Machine-learning estimates, not calculations

When the Co2MnAl(110)/YGa2(10-11) interface is calculated with estimated r2SCAN+rVV10, the ideal work of separation is 2.9 J/m2.

When the nickel monoaluminide (111)/ZrRu(111) interface is calculated with estimated r2SCAN+rVV10, the ideal work of separation is 4.1 J/m2.

When the NbRu(101)/cadmium oxide (100) interface is calculated with estimated r2SCAN+rVV10 (remark: this method failed a lab check: work of separation), the ideal work of separation is 2.8 J/m2.

We ran estimated r2SCAN+rVV10 on the interface between scandium(0001) and ζ-Fe2N-structured dimolybdenum carbide (110) (remark: this method has passed no lab check, and failed one on pairs that react) and found that its ideal work of separation is 4 J/m2.

We ran estimated r2SCAN+rVV10 on the NdMg2(100)/magnesium oxide (100) interface (remark: this method failed a lab check: work of separation) and found that its ideal work of separation is 0.9 J/m2.

We ran estimated r2SCAN+rVV10 on the tungsten mononitride (0001)/MgPd(111) interface and found that its ideal work of separation is 3.9 J/m2.

We ran estimated r2SCAN+rVV10 on the Nb2Se(100)/lithium zinc nitride (110) interface (remark: this method failed a lab check: work of separation) and found that its ideal work of separation is 1.9 J/m2.

We ran estimated r2SCAN+rVV10 on I41md TaAs(001) on Pm-3m TmIn3(100) and found that its ideal work of separation is 3 J/m2.